Estimates for ideal, clean interfaces

Formula	Method	Remark	Result
film of Fm-3m Pt(111) on R-3 MgPdF6(0001)	estimated r²SCAN+rVV10	this method failed a lab check: work of separation	work per unit area to separate the interface into two free surfaces 1.8 J/m^2
P63mc MoN(10-10) on P4/nmm NdOBr(001)	estimated r²SCAN+rVV10	this method failed a lab check: work of separation	work per unit area to separate the interface into two free surfaces 0.52 J/m^2
film of Fm-3m LaTe(100) on C2/c Y2SiO5(10-1)	estimated r²SCAN+rVV10	this method failed a lab check: work of separation	work per unit area to separate the interface into two free surfaces 1.19 J/m^2
film of Fm-3m Ir(100) on Pnma BaCO3(001)	estimated r²SCAN+rVV10	this method failed a lab check: work of separation	work per unit area to separate the interface into two free surfaces 0.46 J/m^2
TiAl(101) on LiTaO3(10−10)	estimated r²SCAN+rVV10	this method failed a lab check: a work of adhesion's change between two substrates	reversible work per unit area to separate the interface into two free surfaces 2.04 J/m^2
I4/mmm In(110) on F-43m BeSe(100)	estimated r²SCAN+rVV10	this method failed a lab check: work of separation	work per unit area to separate the interface into two free surfaces 0.55 J/m^2
film of I4/mmm In(110) on I-42d CuPN2(110)	estimated r²SCAN+rVV10	this method failed a lab check: work of separation	work per unit area to separate the interface into two free surfaces 1.28 J/m^2
Cmcm Pd3Te2(010) on P-4m2 AlInP2(100) [zincblende (110)]	estimated r²SCAN+rVV10	this method failed a lab check: work of separation	work per unit area to separate the interface into two free surfaces 1.39 J/m^2